{"compound": "Fm-3m NbN(100) on P21 Te2O5(001)", "method": "ML-r2SCAN+rVV10", "remark": "this method failed a lab check", "W_sep [J m⁻²]": 2.2}
{"compound": "HoAl2Ga2Rh", "space_group": "Ccce", "method": "ML-r2SCAN+rVV10", "bulk modulus K [GPa]": 111}
{"compound": "amorphous Al20Te41S39", "method": "ML-r2SCAN+rVV10", "remark": "a learned potential made the glass", "material density [g/cc]": 4.1}
{"compound": "4H-SiC channel with an a-Sc₀.₈Ti₀.₂O₁.₆ dielectric", "method": "ML-r2SCAN with hybrid band edges", "remark": "a learned potential made the glass; this method failed a lab check", "electron tunneling barrier [eV]": 0.2}